Estimates, from a fitted model

Columns: ML-estimated direct gap E_g^d [eV]; ML-estimated thermal conductivity λ [W/(cm K)]
cadmium silicide Cd2Si is 1.1 0.074
cesium palladium nitride Cs2PdN2 is 1.7 0.0171
strontium erbium potassium selenide SrErKSe3 is 3.5 0.0204
TiZnGeC2 is 1.5 0.128
Cs2AgRh(ClBr2)2 is 1.7 0.00364
cesium strontium dysprosium telluride CsSrDyTe3 is 2.2 0.0093
Ge2SeO is 1.7 0.0192
Al1.02In1.96Ga1.02P3.8As0.2 is 2.3 0.077
Cd2In2Te5 is 1.2 0.0103
iron vanadium oxide Fe0.76V1.24O3 is 1.4 0.0404
gallium iron oxide Ga1.91Fe0.09O3 is 4.3 0.088
Ba2Na14TeO12 is 3.9 0.0209
GeS0.07Se0.93 is 1.2 0.0146
indium arsenide In0.03As0.97 is 1.2 0.0317
Zr3H15C3S4N3 is 3.0 0.0273
Cl2O is 3.1 0.0239